- amorphous As86Sr14 oxynitride with 17% N: an ML model of a learned potential mass density 4.0 g cm⁻³
- NiSi₂(111)/ML WSSe (Se side down): ML-r2SCAN+rVV10 unrelaxed work of separation W_sep 0.4 J m-2
- cobalt-nickel glass (59 at.% Co and 41 at.% Ni): ML-DFT (r2SCAN) (remark: a learned potential made the glass) formation energy 0.1 eV per atom
- Fd-3m La2Hf2O7(110) on C2/m In2Si2O7(010): ML-r2SCAN+rVV10 with HSE06 band edges hole barrier from La₂Hf₂O₇ into In₂Si₂O₇ 0.5 eV
- amorphous Al0.8Si0.2O1.6 on monolayer MoTe2: ML-r2SCAN with hybrid band edges (remark: a learned potential made the glass; this method failed a lab check) electron barrier from MoTe₂ into Al₀.₈Si₀.₂O₁.₆ 1.6 eV
- Ir(001) on LiYF4(101) (scheelite structure): ML-r2SCAN+rVV10 with HSE06 band edges n-SBH 4.9 eV
- O₁₀Sn₃Sr₄ (space group #139): ML-r2SCAN+rVV10 bulk modulus K 152 GPa
- GePdS₃ (space group #12), F dopant on a S site, in the growth that favours it most: ML-r2SCAN+rVV10 with HSE06 band edges (remark: further charges may be stable) formation energy with the Fermi level at midgap 1.2 eV
- amorphous Sc-doped TeO₂ (19 cation % Sc): an ML model of a learned potential mass density 4.5 g cm⁻³
- In₃Lu (space group #221), (110) slab: ML-RPBE RPBE-calculated nitrogen adsorption energy ΔE_N* -0.2 eV
- titanyl nitrate (space group #15), (111) slab: ML-r2SCAN+rVV10 E_surf 0.2 J m-2
- V2Li5 (space group P4/mbm), (401) surface: ML-DFT (r2SCAN) vacuum work function 3.0 eV
- BaGd2Cu (space group P4/mmm): ML-DFT (r2SCAN) Drude plasma frequency 2.8 eV
- PtSc in contact with amorphous ZrO₂: ML-DFT (r2SCAN) (remark: a learned potential made the glass; this method failed a lab check) WF_eff 3.7 eV
- ZrHf4N (space group C2/c), (111) surface: ML-DFT (r2SCAN) E_surf 2.1 J m-2
- F₉InZn₃ (space group #14): ML-r2SCAN+rVV10 formation enthalpy -2.7 eV per atom
- Ta4MnFe3 (space group P4/mmm), (101) surface: ML-RPBE RPBE-calculated hydrogen adsorption energy ΔE_H* -0.8 eV
- Cs₂Se₂ (space group #189), F dopant on a Se site, in the growth that favours it most: ML-r2SCAN+rVV10 with HSE06 band edges (remark: further charges may be stable) formation energy with the Fermi level at midgap 0.7 eV
- cubic CdS(110)/Ca₂Si(001) heterointerface: ML-r2SCAN+rVV10 with HSE06 band edges hole barrier from CdS into Ca₂Si -2.0 eV
- GaF₃(011̄2)/La₂GeI₂(0001) heterointerface: ML-r2SCAN+rVV10 with HSE06 band edges hole barrier from GaF₃ into La₂GeI₂ -6.8 eV
- Au₂Th (space group #191): ML-DFT (r2SCAN) bulk modulus K 120 GPa
- Ge₁₇H₁₂O₄ (space group #2): ML-r2SCAN+rVV10 effective mass (holes) 0.9 m₀
- amorphous IZO (In:Zn = 67:33): ML-r2SCAN+rVV10 (remark: a learned potential made the glass) mass density 6.6 g cm⁻³
- amorphous Y56N23H11C10 at 2.497 g/cm³: ML-DFT (r2SCAN) (remark: a learned potential made the glass) static dielectric constant 17